Surrogate-model predictions

Compound; Method; Remark; Ideal work of separation [J/m^2]
CuAu-type NbIr(101)/cubic NiAl(110) stack; ML-r2SCAN+rVV10; -; 3.92
Fm-3m Co(100) on P63/mmc PtSn(10-10); ML-r2SCAN+rVV10; -; 2.55
Al3Sc(111) deposited on Ca-terminated CaTiO3(010); ML-r2SCAN+rVV10; this method failed a lab check: a work of adhesion's change between two substrates; 1.12
Pnma Cr3C2(001) on I-42d AgAlSe2(101); ML-r2SCAN+rVV10; this method failed a lab check: work of separation; 2.14
La(111) deposited on CaCO3(10−14); ML-r2SCAN+rVV10; this method failed a lab check: a work of adhesion's change between two substrates; 0.84
cubic LaRh2(110)/rhombohedral SrCN2(01-12) stack; ML-r2SCAN+rVV10; this method failed a lab check: work of separation; 1.2
C2/m Hf2Te(001) on P63/mmc InSe(0001); ML-r2SCAN+rVV10; this method failed a lab check: work of separation; 0.55
B1 HoS(100)/t-ZrO2(100) stack; ML-r2SCAN+rVV10; this method failed a lab check: work of separation; 1.28
Fe(110) deposited on C54-structured TiSi2(001); ML-r2SCAN+rVV10; this method has passed no lab check, and failed one on pairs that react; 4.63
tetragonal Sn(110)/orthorhombic SrSn(010) stack; ML-r2SCAN+rVV10; -; 0.94
R-3m SrCN2(01-12) on P4mm PbTiO3(100); ML-r2SCAN+rVV10; -; 1.41
hexagonal Hf3Al3C5(0001)/cubic ScSe(100) stack; ML-r2SCAN+rVV10; -; 1.42
monoclinic As2Te3(001)/α-GaGeTe(0001) stack; ML-r2SCAN+rVV10; -; 0.25
D03-ordered Fe3Al(100)/cubic NbC(100) stack; ML-r2SCAN+rVV10; -; 3.56
GdFeO3-type SrRuO3(010)/orthorhombic Bi2MoO6(110) stack; ML-r2SCAN+rVV10; this method failed a lab check: work of separation; 1.27
P-31c Ti6O(0001) on P63/mmc C(0001); ML-r2SCAN+rVV10; -; 1.94
orthorhombic ZrSi(010)/trigonal CaZn2As2(0001) stack; ML-r2SCAN+rVV10; this method failed a lab check: work of separation; 1.14
tetragonal CuAl2(101)/chalcopyrite AgInTe2(110) stack; ML-r2SCAN+rVV10; this method failed a lab check: work of separation; 1.02
R-3m RbTmO2(0001) on P4/nmm BaZrN2(001); ML-r2SCAN+rVV10; -; 0.36
I4/mcm Mo2B(101) on P42/mnm IrO2(110); ML-r2SCAN+rVV10; -; 3.8
tetragonal Pt2Si(100)/face-centered cubic Pt(100) stack; ML-r2SCAN+rVV10; -; 3.79
I4/mmm Na2HgO2(110) on P3121 BeF2(10-11); ML-r2SCAN+rVV10; -; 1.41
CaCu5-type ThIr5(10-10)/cubic BP(100) stack; ML-r2SCAN+rVV10; this method failed a lab check: work of separation; 4.45
MAX-phase Zr2InN(0001)/TiO2(110) (P42/mnm) stack; ML-r2SCAN+rVV10; this method failed a lab check: work of separation; 3.75